Rough figures, taken from calculations and perturbed at random.

Within the approximate r²SCAN approximation, the ε(3-/4-) − Ev for Mg on Hf's site next to Si on Hf's site in monoclinic HfO2 (P21/c) (remark: some electrons of Mg_Hf–Si_Hf(-3) may be the host's own; some electrons of Mg_Hf–Si_Hf(-4) may be the host's own; Mg_Hf–Si_Hf(-4) may not be converged) takes the value about 5.5 eV.
Our approximate r2SCAN+rVV10 with HSE06 band edges estimate of the conduction band offset of SnSe with respect to BiTeI for SnSe/BiTeI bilayer (remark: unreliable, as it has next to no gap) is 1.93 eV.
Our approximate r²SCAN estimate of the rigid work of separation for crystalline Cu3Pd on amorphous Al2O3 with 4.5 O/nm² between them (remark: a learned potential made the glass) is 2.46 J/m^2.
The approximate HSE06 result for the binding energy for neutral pair from neutral constituents (positive if bound) of the O–vacancy complex (O(N)–V(N)) in wurtzite GaN is 0.97 eV.
The approximate HSE06 result for the binding energy for EF = Ev + Eg/2 (positive if bound) of the Cl–Si complex (Cl(O)–Si(Zr)) in m-ZrO₂ is 1.33 eV.
Q: What is the approximate r2SCAN+rVV10 with HSE06 band edges valence band offset of Mo₀.₇₅W₀.₂₅S₂ with respect to PtSTe for PtSTe on Mo0.75W0.25S2 (remark: this method failed a lab check: barrier for holes)? A: -0.93 eV.
At the approximate HSE06 level, the metastable Ec − ε(2+/1+) for the O–vacancy complex (O(As)–V(As)) in zinc-blende GaAs (remark: the host may rearrange around O_As–v_As(+2); O_As–v_As can rearrange into a lower defect) is about 0.81 eV.
